Source of all values: a machine-learned model estimating the named method's output, not calculations or measurements. Some random noise has been added.

ML-r2SCAN | a film of CuZn(110) on ZrN(001) (rock salt structure) with B at an areal density of 4.2 nm^-2 at the interface (remark: not checked against measurements) | work of separation after relaxation | 2.44 J/m²
For reference, the ML-r2SCAN+rVV10 impurity-modified work of separation for the Ir(111)/HfO2(101) (tetragonal zirconia structure) stack with F at a coverage of 0.57 ML between the layers (remark: this method failed a lab check: a work of adhesion's change between two substrates) is 2.14 J/m2.
Density functional theory with ML-r2SCAN+rVV10 puts the relaxed work of adhesion for Pd(111) on wurtzite-type ZnO(11-20) with 1.0e15 atoms/cm² of Cl between them (remark: this method failed a lab check: a work of adhesion's change between two substrates) at 0.47 J/m2.
Estimated impurity-modified work of separation for Pd(111) on α-MoB-type MoB(112) with an amount of B equivalent to 0.35 ML between them (remark: this method has passed no lab check, and failed one on pairs that react) (ML-r2SCAN+rVV10): 3.38 J/m².
Question: For the Pb(001)-on-TaN-ended TaN(11-21) (ε-TaN structure) interface carrying a sheet density of 7.6e14 F atoms per cm² (remark: this method has passed no lab check, and failed one on pairs that react), what is the relaxed separation work (lower of the values for leaving the impurity on the film or on the substrate) in ML-r2SCAN+rVV10? Answer: 0.28 J/m2.
The ML-r2SCAN+rVV10 data give the relaxed separation energy per unit area for Cu(111) in contact with B2O3(01-11) (trigonal boria structure) across an interface containing an amount of S equivalent to 0.64 ML (remark: this method failed a lab check: a work of adhesion's change between two substrates) as about 0.3 J/m2.
The table lists the ML-r2SCAN+rVV10 relaxed separation work for the interface between NiAl(110) and orthorhombic perovskite-type LaScO3(100) containing N at 5.5 atoms per nm² (remark: this method failed a lab check: a work of adhesion's change between two substrates) as about 2.1 J/m2.
Going by ML-r2SCAN, the interfacial work of separation (both surfaces relaxed, impurity retained by the one that binds it more strongly) for the Sn(100)/Ti-ended Mn5Si3-type Ti5Si3(0001) interface after the addition of H at a dose of 5.6e14 cm^-2 (remark: not checked against measurements) should be about 1.6 J/m2.
Evaluating the relaxed adhesion energy (work per area to split the interface, minimized over which surface keeps the impurity) for the Ni(001)/tetragonal zirconia-type HfO2(101) interface after the addition of C at a dose of 1.3e15 cm^-2 (remark: this method failed a lab check: a work of adhesion's change between two substrates) with ML-r2SCAN+rVV10 gives 0.7 J/m2.
At the ML-r2SCAN+rVV10 level, the impurity-modified work of separation for baddeleyite-type HfO2(001) coated with Sn(100), with H at an areal density of 9.5 nm^-2 at the boundary (remark: this method failed a lab check: a work of adhesion's change between two substrates) is about 0.2 J/m2.
The entry for the interface between Rh(001) and PdCoO2(01-12) (delafossite structure) containing C at a coverage of 0.33 ML (remark: not checked against measurements) records the ML-r2SCAN relaxed work of separation (impurity left on the energetically preferred surface) as about 1.3 J/m².
The ML-r2SCAN value of the interfacial work of separation for CuPd(110) on WO2(100) (tugarinovite structure) with H at a coverage of 1/4 ML trapped beneath the film (remark: not checked against measurements) is 0.87 J/m2.
Based on ML-r2SCAN, the relaxed separation energy per unit area for Cu3Au(111) on IrO2(101) (rutile structure) with a sheet density of 3.1e14 H atoms per cm² trapped beneath the film (remark: not checked against measurements) is estimated at about 1.5 J/m2.
